| Compound | Space group | Method | Bulk modulus [GPa] |
|---|---|---|---|
| Sc₃Pd₁₂Al | P4/mmm | ML-DFT-PBEsol | 173 |
| LiNb₄B₆ | P6̄m2 | ML-DFT-r2SCAN | 219 |
| ZnPd₂O₄ | I4₁/a | ML-DFT-r2SCAN | 165 |
| Y₅Se₂Te₅ | C2/m | ML-r2SCAN+rVV10 | 57 |